Surrogate-model predictions for possibly hypothetical materials (not simulated directly)

[ML-r²SCAN] Sc₂BeGeSe₆ in R3m, no. 160: r2SCAN gap without SOC = 0.3 eV
[ML-r²SCAN+rVV10] ordered In₀.₂₅Al₀.₇₅Sb in P-43m, no. 215: magnetic moment = 0.00 μB/atom